Learned estimates of DFT results for materials that may not exist (not simulated directly):

[ML-r²SCAN+rVV10 with HSE06 band edges] cubic CdSe (110) covered by orthorhombic Rh2O3 (001): VBO (Rh2O3 − CdSe) = -0.12 eV
[ML-r²SCAN+rVV10 with HSE06 band edges] BaTiS3 (100) [P4mm] covered by cubic ZnGa2O4 (100): VBO (ZnGa2O4 − BaTiS3) = -2.76 eV
[ML-r²SCAN+rVV10 with HSE06 band edges] orthorhombic Zn2SnO4 (010) [spinel (110)] covered by rhombohedral RbHoSe2 (10-11) (remark: 4f levels left out): VBO (RbHoSe2 − Zn2SnO4) = 1.49 eV
[ML-r²SCAN+rVV10 with HSE06 band edges] hexagonal BaAgP (10-10) covered by hexagonal BeO (0001)A: VBO (BeO − BaAgP) = -5.01 eV
[ML-r²SCAN+rVV10 with HSE06 band edges] cubic RbH (100) covered by SnSe (010) [Cmcm]: VBO (SnSe − RbH) = 0.90 eV
[ML-r²SCAN+rVV10 with HSE06 band edges] ferroelectric orthorhombic HfO2 (110) covered by cubic KZnF3 (100): VBO (KZnF3 − HfO2) = -1.22 eV
[ML-r²SCAN+rVV10 with HSE06 band edges] R3m MoS2(0001) on R-3m KErS2(10-14) (remark: 4f levels left out): VBO (MoS2 − KErS2) = -0.07 eV
[ML-r²SCAN+rVV10 with HSE06 band edges] hexagonal MoTe2 (0001) covered by tetragonal ZnSnP2 (101): VBO (ZnSnP2 − MoTe2) = 0.06 eV
[ML-r²SCAN+rVV10 with HSE06 band edges] rhombohedral MoS2 (0001) covered by cubic KMnF3 (110): VBO (KMnF3 − MoS2) = -1.21 eV
[ML-r²SCAN+rVV10 with HSE06 band edges] tetragonal BaHfN2 (001) covered by hexagonal MoTe2 (0001): VBO (MoTe2 − BaHfN2) = -0.55 eV
[ML-r²SCAN+rVV10 with HSE06 band edges] monoclinic AlGa3N4 (010) [wurtzite (11-20)] covered by cubic NaCl (100): VBO (NaCl − AlGa3N4) = -2.52 eV
[ML-r²SCAN+rVV10 with HSE06 band edges] R-3 Y6WO12(01-12) on P4mm BaTiO3(100): VBO (Y6WO12 − BaTiO3) = -0.08 eV
[ML-r²SCAN+rVV10 with HSE06 band edges] SiO2 (100) [P4_12_12] covered by β-In2S3 (001): VBO (In2S3 − SiO2) = 2.16 eV
[ML-r²SCAN+rVV10 with HSE06 band edges] rhombohedral InGaZnO4 (11-20) covered by cubic GeTe (111): VBO (GeTe − InGaZnO4) = 3.03 eV
[ML-r²SCAN+rVV10 with HSE06 band edges] loellingite FeAs2 (010) covered by hexagonal ZnO (10-10): VBO (ZnO − FeAs2) = -1.51 eV
[ML-r²SCAN+rVV10 with HSE06 band edges] zircon-type HfSiO4 (110) covered by cubic NaCl (100): VBO (NaCl − HfSiO4) = 0.98 eV